Estimated by a model fitted to DFT

hexagonal Hf3Al3C5 (0001) on a cubic YZn (111) substrate
functional: ML-estimated r2SCAN+rVV10
interface separation energy: 2.8 J m-2

tetragonal Y2BiO2 (001) on a cubic TiPtGe (100) substrate
functional: ML-estimated r2SCAN+rVV10
remark: this method failed a lab check: work of separation
interface separation energy: 2.6 J m-2

monoclinic TiO (001) on a tetragonal InGaSb2 (100) [zincblende (110)] substrate
functional: ML-estimated r2SCAN+rVV10
remark: this method failed a lab check: work of separation
interface separation energy: 1.3 J m-2

L21 Co2FeAl (100) on an orthorhombic V6Si5 (010) substrate
functional: ML-estimated r2SCAN+rVV10
interface separation energy: 4.6 J m-2

R-3c AlF3(01-12) on Cmcm CaSO4(010)
functional: ML-estimated r2SCAN+rVV10
interface separation energy: 1 J m-2

trigonal ZrTe2 (0001) on a cubic Li2S (110) substrate
functional: ML-estimated r2SCAN+rVV10
remark: this method failed a lab check: work of separation
interface separation energy: 0.3 J m-2

R-3m Ti5Al2C3(0001) on P-3m1 Pr2O2Se(0001)
functional: ML-estimated r2SCAN+rVV10
remark: this method failed a lab check: work of separation
interface separation energy: 2.2 J m-2

film of V (110) on CoSi (110) (FeSi structure)
functional: ML-estimated r2SCAN+rVV10
remark: this method has passed no lab check, and failed one on pairs that react
work of interfacial separation per unit area: 4.4 J m-2